formula & symmetry & functional & hole effective mass [m_e] \\
\hline
Sr2ZnSbN & P21 & ML-r2SCAN+rVV10 & 0.319 \\
NaMn₂PO₆ & R3, #146 & ML-r2SCAN+U & 3.3 \\